## film of YbSi2(11-20) on AlGaN2(100) [wurtzite (11-20)]
ML-r2SCAN+rVV10 results
remark: this method failed a lab check
interfacial work of separation: 1.78 J m-2

## film of RhSi(110) on hexagonal BN(0001)
ML-r2SCAN+rVV10 results
remark: this method failed a lab check
interfacial work of separation: 0.34 J m-2

## film of Nb3Te4(11-20) on CuNbO3(110)
ML-r2SCAN+rVV10 results
remark: this method failed a lab check
interfacial work of separation: 0.87 J m-2

## P4/nmm LaOBr(001) on Cmc21 Mg2PN3(100)
ML-r2SCAN+rVV10 results
remark: this method failed a lab check
interfacial work of separation: 0.33 J m-2

## film of Nb3Sn(110) on Ta3N5(001)
ML-r2SCAN+rVV10 results
remark: this method failed a lab check
interfacial work of separation: 4.21 J m-2

## film of CoSi2(110) on BaI2(101)
ML-r2SCAN+rVV10 results
remark: this method failed a lab check
interfacial work of separation: 0.47 J m-2

## film of Ag2F(01-11) on MgO(100), fit 2
ML-r2SCAN+rVV10 results
remark: this method failed a lab check
interfacial work of separation: 0.91 J m-2

## F-43m CdS(110) on Fd-3m Y2Ti2O7(110)
ML-r2SCAN+rVV10 results
remark: this method failed a lab check
interfacial work of separation: 0.52 J m-2